These calculated values have been blurred a little, so none is exact

Q: What does approximate HSE06 give for the nearest-neighbour configuration of Si occupying one Al site and Zn on the Al sublattice in α-Al2O3?
A: The neutral binding energy is 7.06 eV.